Estimates, from a fitted model

Columns: ML-estimated bulk modulus B [GPa]; ML-estimated characteristic Debye temperature [kelvins]
NI3 8 102
TlAs 49 171
PrSi0.1174B5.7526 170 689
Sr4Pr8Al2O19 130 422
KMgZnH5 30 431
Ag2OsO4 75 182
Au0.83Co0.17 160 180
Mn5Si0.84P0.16B2 170 593
MgH 43 564
Zr0.4Mo0.6 (Im-3m, no. 229) 180 322
La3GaO (Pm-3m) 70 235
EuFe2H9 48 422
NaFeH4 28 410
HgS2 46 187
AlGeO 80 429
VGe2 130 492